Predictions of a model fitted to DFT for real and hypothetical materials (not first-principles results):

We ran ML-r2SCAN on trigonal Zr18Ag2SnBi6 (P-3m1) and found that its elastic constant (C44) is 42 GPa.
We ran ML-r2SCAN+rVV10 on Sn (100)/N-terminated Ta2N (0001) and found that its spacing is 2.1 Å.